# ML estimates for real and hypothetical materials

[ML-HSE06 + spin-orbit coupling] Al0.625Ga0.375As0.875P0.125–Ga0.5In0.5P heterointerface, pseudomorphic on GaAs(110) (remark: this method failed a lab check): band offset CBM(In0.5Ga0.5P) − CBM(Al0.625Ga0.375As0.875P0.125) = -0.1 eV
[ML-r2SCAN] orthorhombic BaAg5In2 [Immm]: estimated band gap = 0.0 eV